Estimates from a network trained on simulations for real and hypothetical materials.

formula & symmetry & functional & energy spacing of the two uppermost valence bands [eV] \\
\hline
MgCo2S4 & Fd-3m & ML-r2SCAN & 0.000 \\
K$_{3}$LiO$_{2}$ & C2/m, no. 12 & ML-r2SCAN+rVV10 & 0.005 \\
Pr5Si2O8(SeO3)3F & P-1 & ML-r2SCAN & 0.004 \\
Ca$_{6}$Cl$_{2}$HN$_{3}$ & P$\bar{3}$m1, no. 164 & ML-r2SCAN & 0.001 \\
Ba5Ti2N6 & P-1 & ML-r2SCAN & 0.011 \\
Bi$_{2}$Li$_{3}$Rb$_{3}$Sc$_{2}$Te$_{12}$Y$_{2}$ & P$\bar{1}$, no. 2 & ML-r2SCAN+rVV10 & 0.041 \\
O$_{8}$SnTi$_{3}$ & Cmmm, no. 65 & ML-r2SCAN & 0.414 \\
C10H11TiSe4S & P-1 & ML-r2SCAN+rVV10 & 0.162 \\
KMg(SO4)F & C2/c & ML-r2SCAN & 0.004 \\
K2Pd3S4 & Fddd & ML-r2SCAN+rVV10 & 0.004 \\
C$_{34}$H$_{31}$NO$_{2}$ & P1, no. 1 & ML-r2SCAN+rVV10 & 0.115 \\
La$_{2}$O$_{4}$TeTh & P4/mmm, no. 123 & ML-r2SCAN+rVV10 & 0.013 \\